Machine-learning estimates, not calculations

{"compound": "BaMoO3(111) [Pm-3m] covered by Ti3AlC(111) [Pm-3m]", "method": "ML-r²SCAN+rVV10", "work of separation W_sep [J/m²]": 3.9}
{"compound": "P-3m1 BaMg2Bi2(0001) on P63/mmc MgMoN2(0001)", "method": "ML-r²SCAN+rVV10", "work of separation W_sep [J/m²]": 2}